Output of a DFT surrogate for possibly hypothetical materials (not calculations):

Q: What does ML-r2SCAN+rVV10 give for Rh(001) on BeAl2O4(101) (olivine structure) (remark: this method failed a lab check)?
A: The work of separation W_sep is 1.67 J/m2.

Task: estimate the ML-r2SCAN+rVV10 result for the NiAl(110)/MoC(10−10) interface (remark: this method failed a lab check).
Answer: work of separation W_sep 3.87 J/m2

Q: What does ML-r2SCAN+rVV10 give for the Os(0001)/LaPO₄(010) interface (remark: this method failed a lab check)?
A: The work of separation W_sep is 0.77 J/m2.

Task: estimate the ML-r2SCAN+rVV10 result for the Au(111)/Nb-terminated Nb₂AlC(0001) interface (remark: this method failed a lab check).
Answer: work of separation W_sep 4.22 J/m2

Task: estimate the ML-r2SCAN+rVV10 result for the Na(110)/Ti-terminated Ti₃AlC₂(0001) interface (remark: this method failed a lab check).
Answer: work of separation W_sep 1.39 J/m2

Task: estimate the ML-r2SCAN+rVV10 result for the In(101)/Sb₂O₃(100) interface (remark: this method failed a lab check).
Answer: work of separation W_sep 0.24 J/m2

Q: What does ML-r2SCAN+rVV10 give for the Cu(111)/MoC(10−11) interface (remark: this method failed a lab check)?
A: The work of separation W_sep is 3.23 J/m2.

Task: estimate the ML-r2SCAN+rVV10 result for the Os(0001)/Si-terminated RuSi(111) interface (remark: this method failed a lab check).
Answer: work of separation W_sep 4.02 J/m2